Surrogate-model predictions for known or invented materials:

According to an ML model of a learned potential, amorphous Pd82Sc18 oxide has a density of 4.20 g/cm³.

According to an ML model of a learned potential, a-SiBOx (Si:B = 69:31) has a density of 2.20 g/cm³.

At the ML model of a learned potential level, amorphous As20Ga7Se50Sb23 shows a density of 4.94 g/cm³.

At the ML model of a learned potential level, a-Ge–Te–Se (56 at.% Ge, 5 at.% Te and 39 at.% Se) shows a density of 4.76 g/cm³.

According to an ML model of a learned potential, amorphous germanium tantalum oxide (Ta/(Ge+Ta) = 0.04) has a density of 3.30 g/cm³.

At the ML model of a learned potential level, amorphous Al47Si47La6 oxide shows a density of 2.76 g/cm³.

According to an ML model of a learned potential, amorphous Mg58Cu33La9 oxide has a density of 3.80 g/cm³.

At the ML model of a learned potential level, a-Ga–Se (31 at.% Ga and 69 at.% Se) shows a density of 4.46 g/cm³.

According to an ML model of a learned potential, amorphous Sc53Si47 oxide has a density of 3.03 g/cm³.

According to an ML model of a learned potential, amorphous Si58La42 oxide has a density of 4.16 g/cm³.

At the ML model of a learned potential level, a-Ge–As–Se–S (22 at.% Ge, 2 at.% As, 45 at.% Se and 31 at.% S) shows a density of 3.28 g/cm³.

According to an ML model of a learned potential, amorphous Ti51Se49 oxynitride with 30% N has a density of 4.27 g/cm³.

According to an ML model of a learned potential, amorphous Ge43Si18Se39 has a density of 4.19 g/cm³.

According to an ML model of a learned potential, amorphous As53La47 oxide has a density of 5.02 g/cm³.

According to an ML model of a learned potential, a-Mg–Ge–Te (9 at.% Mg, 30 at.% Ge and 61 at.% Te) has a density of 5.19 g/cm³.

According to an ML model of a learned potential, a-As–Se–S (24 at.% As, 62 at.% Se and 14 at.% S) has a density of 3.91 g/cm³.

According to an ML model of a learned potential, a-AlSiYOx (Al:Si:Y = 47:33:20) has a density of 3.17 g/cm³.

At the ML model of a learned potential level, a-SiLaSrOx (Si:La:Sr = 45:42:13) shows a density of 4.53 g/cm³.

According to an ML model of a learned potential, a-Ga–Ge–Sb–Se (8 at.% Ga, 15 at.% Ge, 16 at.% Sb and 61 at.% Se) has a density of 4.69 g/cm³.

At the ML model of a learned potential level, amorphous Y44Sb35Mg21 oxide shows a density of 4.68 g/cm³.

At the ML model of a learned potential level, amorphous Sb30B17Se53 shows a density of 4.66 g/cm³.

At the ML model of a learned potential level, amorphous Si61Sc15Y14Ti10 oxide shows a density of 2.93 g/cm³.

According to an ML model of a learned potential, amorphous Sr64As19Al17 oxide has a density of 4.13 g/cm³.

According to an ML model of a learned potential, amorphous Si69Y24Al7 oxynitride with 12% N has a density of 3.11 g/cm³.